Throughout this document, values are a machine-learned model's estimates of what the named functional would produce, not calculations or measurements. Some random noise has been added.

Applied to Ti_i-Sc_i in 4H-SiC, ML-HSE06 hybrid DFT gives the binding energy (positive if they attract) (between neutral defects) as about 1.75 eV.
We consider O on S's site next to Sn on Zn's site in zinc-blende ZnS (F-43m), for which the ML-HSE06 hybrid DFT E$_{b}$ (neutral defects, energy cost of separating the pair) is 1.8 eV.
In the case of a Mn–Sb defect pair (Mnᵢ–Sb_O) in ZnO (zinc oxide), the E_bind for neutral pair from neutral constituents (positive = bound) from ML-HSE06 hybrid DFT is 2.3 eV.
Density functional theory with ML-HSE06 hybrid DFT puts the binding energy (neutral pair from neutral constituents, positive if bound) for an Al-on-In substitution next to a Nb interstitial in InGaZnO4 (P2/m, an ordered alloy) at about 1.3 eV.
The entry for the bismuth–molybdenum complex (Bi(Se)–Moᵢ) in 2H-tungsten diselenide (P6₃/mmc) records the ML-HSE06 hybrid DFT pair binding energy (neutral pair from neutral constituents, isolated defects minus complex) as about 0.9 eV.
In this work, the binding energy (positive if they attract) (between neutral defects) for interstitial Au next to interstitial Co in hexagonal La2O3 (P-3m1) at the ML-HSE06 hybrid DFT level is 4.1 eV.
ML-HSE06 hybrid DFT puts the pair binding energy for a single Fe adatom directly beside F on the S sublattice in ML MoS2 (remark: all defects neutral) at 1.8 eV.
ML-HSE06 hybrid DFT | the Pd–Zn complex (Pd_Zr–Zn_Zr) in monoclinic ZrO2 (P21/c, monoclinic) | pair binding energy (> 0 is attractive) for neutral pair from neutral constituents | 0.8 eV
